Rough figures, taken from calculations and perturbed at random

Formula & Space group & System & Theory & Charge-conserving binding energy for Lu_Hf(-1) + Nb_Hf(+1) → Lu_Hf–Nb_Hf(0) [eV] \\
\hline
monoclinic HfO2 & P21/c & single Lu atom replacing Hf directly beside the Nb-on-Hf substitution & approximate HSE06 & 0.09 \\